Surrogate-model predictions

formula, space group, system, theory, result
monoclinic ZrO2, -, Al–Li defect pair (Al_Zr–Li_i), estimated HSE06 hybrid DFT, association energy for Al_Zr (q = 0) + Li_i (q = +1) → (Al_Zr-Li_i) (q = +1) (positive means attraction) 0.75 eV
bixbyite In2O3, Ia-3, vacancy of In next to interstitial K, ML-estimated HSE06 hybrid DFT, association energy for V_In (q = -3) + K_i (q = +1) → (V_In-K_i) (q = -2) (positive means attraction) 2.41 eV